Estimated by a model fitted to DFT

At the ML-estimated HSE06 level, Y_{Ga}–Te_{Sb} in cubic GaSb shows a binding energy (neutral defects, > 0 is attractive) of 0.21 eV. According to ML-HSE06, Nb_{Zn}–Be_{In} in indium gallium zinc oxide InGaZnO4 (P2/m, no. 10) (chemically ordered alloy) has a binding energy ((Be_{In}-Nb_{Zn})^0 from Be_{In}^- + Nb_{Zn}^+, > 0 is attractive) of 0.54 eV. According to ML-predicted HSE06, Y_{Al}–Sc_{Al} in wurtzite AlN has a binding energy (EF at the CBM, > 0 is attractive) of 0.06 eV. According to estimated HSE06, Li_{i}–Sn_{C} in cubic diamond (C) has a binding energy (neutral defects, > 0 is attractive) of 1.37 eV. According to surrogate HSE06, N_{i}–V_{As} in cubic BAs has a binding energy (neutral defects, > 0 is attractive) of 3.79 eV. According to ML-HSE06, Zn_{Si}–Pd_{Si} in Si-I has a binding energy ((Pd_{Si}-Zn_{Si})^0 from Pd_{Si}^+ + Zn_{Si}^-, > 0 is attractive) of 1.93 eV. At the ML-HSE06 level, Mg_{In}–Cd_{Ga} in CuAu-I ordered InGaAs2 (P-4m2, no. 115) (chemically ordered alloy) shows a binding energy (EF at midgap, > 0 is attractive) of -0.31 eV. According to ML-HSE06, In_{Zn}–Ba_{Zn} in wurtzite ZnO has a binding energy (neutral defects, > 0 is attractive) of -0.01 eV.